Values estimated by a neural network for possibly hypothetical materials (not first-principles results)

NaMgAs(001) on top of ZnSnAs2(101), lattice match 2 was studied in ML-r²SCAN+rVV10 with HSE06 band edges, where its valence offset (film less substrate) equals 0.03 eV.
hexagonal CdS(11-20) on top of AgAlS2(110) was studied in ML-r²SCAN+rVV10 with HSE06 band edges, where its valence offset (film less substrate) equals -0.17 eV.
Within ML-r²SCAN+rVV10 with HSE06 band edges, BaAl2O4(0001) on top of ZnO(11-20), lattice match 2 is found to have a valence offset (film less substrate) of -0.71 eV.
Within ML-r²SCAN+rVV10 with HSE06 band edges, P-3m1 SrMg2As2(10-11) on I-4 ZnAl2Se4(100) is found to have a valence offset (film less substrate) of 2.81 eV.